According to ML-r²SCAN+rVV10 with HSE06 band edges, P43212 SiO2(101) on I-4 Cu2ZnSnS4(100) has a ΔE_v (SiO2 relative to Cu2ZnSnS4) of -3.57 eV.

According to ML-HSE06, the barium magnesium titanium oxide Ba3MgTi4O12 in Pm has a predicted E_g of 3.73 eV.

At the ML-r2SCAN level, a Sr3Ni gate electrode on amorphous HfSiO4 (remark: a learned potential made the glass) shows an ideal work of separation with unrelaxed surfaces of 2.40 J/m2.

According to an ML model of the study of a defect (r²SCAN, against HSE06's band edges), interstitial H in HfS2 in P21/c (remark: further charges may be stable) has a defect formation energy for a midgap Fermi level, minimized over the allowed atomic chemical potentials of 1.00 eV.